ML-r²SCAN gives BaBO2F [P21/m, No. 11] a κph,min of 0.813 W/mK. ML-r2SCAN+U and HSE06 predicts that PuO(VO4) [P212121] has a largest energy harvesting figure of merit e31,f²/ε of 0.80 GPa. ML-r2SCAN+rVV10 predicts that Pd5Mg5Sb [R3m, No. 160] has an unscreened Drude ħω_p of 4.39 eV. ML-r2SCAN+rVV10 gives PaAuCsSe3 [Cmcm, No. 63] a predicted energy gap including spin-orbit interaction of 0.51 eV.